## V2MnO6 (C2/m, monoclinic)
ML-r2SCAN meta-GGA results
remark: without LO-TO splitting
top zone-centre optical mode: 880 1/cm

## olivine-type MnCaGeO4
ML-r2SCAN+U results
remark: without LO-TO splitting
top zone-centre optical mode: 778 1/cm

## Ni3Co2Ge3O11 (Pca21, orthorhombic)
ML-r2SCAN+U results
remark: without LO-TO splitting
top zone-centre optical mode: 783 1/cm

## HgCuAgSiS4 (I-4, tetragonal)
ML-r2SCAN+rVV10 results
remark: without LO-TO splitting
top zone-centre optical mode: 504 1/cm

## Co3Ta6B6C5 (R3m, rhombohedral)
ML-r2SCAN meta-GGA results
remark: without LO-TO splitting
top zone-centre optical mode: 945 1/cm

## Cs2GeBr6 (P6322, hexagonal)
ML-r2SCAN+rVV10 results
remark: without LO-TO splitting
top zone-centre optical mode: 239 1/cm

## ReLi5N4 (Pmmn, orthorhombic)
ML-r2SCANh results
remark: without LO-TO splitting
top zone-centre optical mode: 973 1/cm

## ordered HgTe0.75Se0.25 (Pmm2, orthorhombic)
ML-r2SCAN+rVV10 results
remark: without LO-TO splitting
top zone-centre optical mode: 153 1/cm